Learned estimates of DFT results for known or invented materials (not first-principles results):

ML-r2SCAN+U and HSE06 run on MnZn2As3O10 (P21/c) finished: electronic permittivity = 3.31
ML-r2SCAN+rVV10 run on Nb(110) on W2C(101) (ζ-Fe2N structure) (remark: this method failed a lab check) finished: work of separation = 4.81 J/m²
ML-r2SCAN+rVV10 with HSE06 band edges run on Im-3m Ta(111) on Pnma Sb2Se3(100), fit 2 (remark: this method failed a lab check) finished: electron barrier = 0.57 eV
ML-r2SCAN+rVV10 with HSE06 band edges run on AgZnInTe3 (Cm), iron on the silver site (Fe(Ag)), optimal growth conditions for forming the defect (remark: further charges may be stable) finished: formation energy with Fermi level in mid gap = 0.67 eV
ML-r²SCAN run on MgB2 on Ge(001) finished: interface energy = 0.92 J/m²
ML-r²SCAN run on GeSi2O2 (P42/mnm) finished: electron effective mass = 0.44 electron masses
an ML model of a dielectric-dependent hybrid+SOC run on interface of silver niobate with Sr0.5Ca0.5ZrO3, pseudomorphic on SrTiO3(001) (remark: this method failed a lab check) finished: electron barrier from the first layer into the second = 2.54 eV
ML-r2SCAN+rVV10 run on film of lead(111) on CrB-type niobium monoboride (111) (remark: this method failed a lab check) finished: work of separation = 1.86 J/m²